These calculated values have been blurred a little, so none is exact

Task: estimate the approximate HSE06 result for a chlorine-on-oxygen substitution (ClO) in α-alumina (remark: the host may rearrange around Cl_O(-1)).
Answer: ε(-1/+1) − Ev 7.58 eV

Task: estimate the approximate HSE06 result for the magnesium–nitrogen complex (MgC–NC) in cubic diamond (carbon).
Answer: complex binding energy (isolated defects minus complex) for (Mg_{C}–N_{C})^{+1} formed from Mg_{C}^{0} + N_{C}^{+1} 3.61 eV

Q: What does approximate HSE06 give for the lanthanum–lanthanum complex (LaHf–LaZr) in monoclinic HfZrO4 (HZO) (Pc) (an ordered alloy)?
A: The complex binding energy (isolated defects minus complex) for (La_{Hf}–La_{Zr})^{0} formed from La_{Hf}^{0} + La_{Zr}^{0} is 0.61 eV.

Task: estimate the approximate r2SCAN result for diffusion of interstitial fluorine in tetragonal ZrSiO4 (zirconium silicate) (I41/amd) (zircon-type, 1- charge state).
Answer: E_mig along [0 0 1] 0.1 eV

Task: estimate the approximate HSE06 result for the sulfur–potassium complex (S_{O}–K_{i}) in alpha-quartz silica (P3221) (remark: S_O–K_i(+2) is lower with its parts further apart).
Answer: complex binding energy (isolated defects minus complex) for (S_{O}–K_{i})^{+2} formed from S_{O}^{+1} + K_{i}^{+1} -0.7 eV

Task: estimate the approximate HSE06 result for Ca on Hf's site next to W on Hf's site in monoclinic HfO2 (P21/c) (remark: the host may rearrange around Ca_Hf–W_Hf(+3); the host may rearrange around Ca_Hf(0)).
Answer: complex binding energy (isolated defects minus complex) for (Ca_{Hf}–W_{Hf})^{+3} formed from Ca_{Hf}^{0} + W_{Hf}^{+2} + h⁺ 0.7 eV

Q: What does approximate HSE06 give for the gallium–nitrogen complex (GaMg–NO) in MgO (magnesium oxide) (remark: Ga_Mg–N_O(+4) may not be converged; N_O(+4) may not be converged)?
A: The complex binding energy (isolated defects minus complex) for p-type limit, EF = Ev is -0.96 eV.

Q: What does approximate HSE06 give for the oxygen–tin complex (OAs–SnGa) in GaAs (gallium arsenide)?
A: The complex binding energy (isolated defects minus complex) for EF = Ev + Eg/2 is 0.75 eV.